Output of a DFT surrogate for real and hypothetical materials

Y3As4Ru6 in P3m1
functional: ML-r2SCAN meta-GGA
lattice vibrational free energy at 200 K: 8.4 meV per atom